Neural-network predictions for known or invented materials (not simulated directly):

According to ML-r2SCAN, Pd and Se on each other's sites in Pd2VSe6 (space group C2/m) (charge: 0) has a formation energy of a close antisite pair of 1.42 eV. According to ML-r2SCAN, Br and N on each other's sites in MnNBr3 (space group C2/m) (charge: 0) has a formation energy of a close antisite pair of 3.97 eV. At the ML-r2SCAN level, the magnesium–selenium anti-site defect pair in Mg₂SbSe₃F (space group P3̄m1, trigonal) (charge: 0) shows a formation energy of a close antisite pair of 4.99 eV. According to ML-r2SCAN, the oxygen–zirconium anti-site defect pair in PbHf₇Zr₈O₃₂ (space group I4̄2m, tetragonal) (charge: 0) has a formation energy of a close antisite pair of 7.42 eV.